Estimates, from a fitted model

Columns: ML-estimated bulk modulus [GPa]; ML-estimated thermal conductivity [W m⁻¹ K⁻¹]
Fe₂O₇Sb₂ = 183 8.7
SSiTi₂ = 142 22.1
MgSiSr = 46.0 2.72
Sb₀.₃P₀.₇ = 37.5 6.3
Dy2As7Pd12 = 136 7.0
C₃O₆Pb = 37.4 1.60
Zn₀.₈Fe₀.₂Se = 60 3.77
CdI = 20.0 0.74